| formula | space group | case | functional | remark | result |
|---|---|---|---|---|---|
| TaFeB<sub>4</sub> | P-4m2, No. 115 | (114) facet | an ML model of the study of adsorption in HSE06 (starting from r²SCAN+rVV10's structures) | - | adsorption energy of S by HSE06 -1.9 eV |
| amorphous SiO2/HfO2 with an oxide layer of 75% Mo and 25% Tl | - | - | ML-r²SCAN | a learned potential made the glass; this method failed a lab check; the HfO2 is largely crystalline | threshold shift -0.57 V |
| GaP | F-43m, No. 216 | In<sub>P</sub> | ML-HSE06 | further charges may be stable | transition level above valence band (0/-1) 1.0 eV |
| CuLaMoO<sub>4</sub> | Imma, No. 74 | T/K = 300 | ML-r²SCAN+U | - | isotopically pure lattice thermal conductivity 2.1 W/(m K) |
| YZn<sub>12</sub> on an AlSb (110) substrate | - | - | ML-r²SCAN with HSE06 band edges | this method failed a lab check | electron barrier 0.9 eV |
| V<sub>2</sub>Pd<sub>5</sub>Cu | Cm, No. 8 | - | ML-LDA | - | energy of formation -0.2 eV per atom |
| SbTeBr | Pnma, No. 62 | (101) facet, from the bulk band edges | ML-r²SCAN+rVV10 | - | ionization potential 5.8 eV |
| Sr<sub>3</sub>Cr<sub>2</sub>S<sub>6</sub> | R-3c, No. 167 | - | ML-r²SCANh | - | static permittivity 14 |
| Si0.5Ge0.5/Si0.5625Ge0.4375 on Ge(001) | - | - | ML-HSE06 + spin-orbit coupling | this method failed a lab check | hole barrier from the first layer into the second 0.0 eV |
| Cu<sub>2</sub>RuO<sub>5</sub> | Immm, No. 71 | - | ML-r²SCAN | - | resistivity at 300 K 47 μΩ cm |
| Hg<sub>2</sub>PtSnSe<sub>4</sub> | I-4, No. 82 | (001) facet | ML-r²SCAN+rVV10 | - | surface energy 0.4 J/m² |
| Cs<sub>3</sub>TaN<sub>4</sub> | P6<sub>3</sub>mc, No. 186 | (11-20) facet | ML-r²SCAN | - | ionization potential 1.9 eV |
| SrAu<sub>2</sub>Al<sub>2</sub> | I4/mmm, No. 139 | - | ML-r²SCAN | - | shear modulus 31 GPa |
| NiSeO<sub>3</sub> homobilayer | - | - | ML-r²SCAN+rVV10 | this method failed a lab check | work of separation 0.34 J/m² |
| a-Ge<sub>16</sub>Se<sub>12</sub>S<sub>72</sub> (at.%) | - | - | ML-r²SCAN+rVV10 | a learned potential made the glass | formation energy -0.1 eV/atom |
| Pd<sub>8</sub>AgZn<sub>2</sub> | Amm2, No. 38 | - | ML-r²SCAN | - | plasma frequency 4.1 eV |